# Neural-network predictions for possibly hypothetical materials (not first-principles results)

According to ML-r2SCAN+rVV10 with HSE06 band edges, substitutional hafnium on the yttrium site in Bi4Au3Y3 (space group I-43d) (remark: further charges may be stable) has a donor level (1+/0) above Ev of 0.8 eV.